Output of a DFT surrogate for possibly hypothetical materials (not calculations):

Compound  Space group  Theory  Remark  top zone-centre optical mode [cm-1]
CaLaCrGeO<sub>6</sub>  Pc  ML-r²SCAN  without LO-TO splitting  751